Within ML-r²SCAN+rVV10, triclinic Sn15LaTe31I (P1) is found to have a predicted bandgap of 0.39 eV.
BiAsSe3 (P21/m) was studied in ML-r²SCAN+rVV10, where its predicted bandgap equals 0.65 eV.